Properties predicted by machine learning for real and hypothetical materials:

Formula  Space group  System  Method  Remark  Result
ZrMnGeO6  Cmm2, no. 35  -  ML-PBEsol+U  without LO-TO splitting  highest optical phonon frequency at Γ 786 cm^-1
Cs4Os2OF10  P4, no. 75  -  ML-r²SCAN+rVV10  -  estimated band gap Eg 0.94 eV
Cs6Mn3Al2Te6Se2  Ibam, no. 72  -  ML-r²SCAN+rVV10  without LO-TO splitting  highest optical phonon frequency at Γ 347 cm^-1
ZrB2 on AlN(10-10)  -  -  ML-r²SCAN with HSE06 band edges  this method failed a lab check  Schottky barrier height for electrons 2.61 eV
cadmium germanium diarsenide (CdGeAs2)  I-42d, no. 122  point defect In_Cd  ML-r²SCAN+rVV10 with HSE06 band edges  further charges may be stable  E(1+/0) - E_VBM 0.51 eV
IrO2 (110)/NbC (100) junction  -  -  ML-r²SCAN+rVV10  this method failed a lab check  work of separation 2.53 J m-2
YPt2 contact on AlN (10-10)  -  -  ML-r²SCAN  -  interface energy 1.58 J m-2
Fe0.61Zr0.34Ni0.05 metallic glass  -  -  ML-r²SCAN  a learned potential made the glass  formation energy E_f 0.02 eV/atom